Machine-learning estimates, not calculations

bixbyite In2O3, Co-C pair (Co(i)–C(i)) | surrogate HSE06 hybrid DFT | binding energy (positive if they attract) (Fermi level at mid-gap): -1.94 eV
baddeleyite-type HfO2, Be-Ca pair (Be(i)–Ca(Hf)) | ML-HSE06 hybrid DFT | binding energy (positive if they attract) (Fermi level at mid-gap): 1.49 eV
monoclinic Ga2O3, Cr-Mo pair (Cr(i)–Mo(Ga)) | ML-predicted HSE06 hybrid DFT | binding energy (positive if they attract) (Mo_Ga(+2) + Cr_i(+3) → Mo_Ga–Cr_i(+5)): -1.67 eV
anatase TiO2, vacancy-Ge pair (v(Ti)–Ge(Ti)) | ML-predicted HSE06 hybrid DFT | binding energy (positive if they attract) (Ge_Ti(0) + v_Ti(0) + h⁺ → Ge_Ti–v_Ti(+1)): 0.64 eV
sapphire (Al2O3), Zr-B pair (Zr(Al)–B(Al)) | ML-HSE06 hybrid DFT | binding energy (positive if they attract) (between neutral defects): 0.68 eV
zinc-blende GaAs (F-43m), C on As's site next to Hf on Ga's site | ML-predicted HSE06 hybrid DFT | binding energy (positive if they attract) (C_As(-1) + Hf_Ga(+1) → C_As–Hf_Ga(0)): 0.5 eV
cassiterite (SnO2), Si-Ga pair (Si(Sn)–Ga(Sn)) | ML-estimated HSE06 hybrid DFT (remark: shallow levels aren't counted) | transition level above valence band (+1/0): 0.53 eV
indium gallium zinc oxide (InGaZnO4) (P2/m, no. 10), P-B pair (P(O)–B(Ga)), alloy with ordered site occupancy | surrogate HSE06 hybrid DFT | binding energy (positive if they attract) (B_Ga(0) + P_O(0) → B_Ga–P_O(0)): 0.93 eV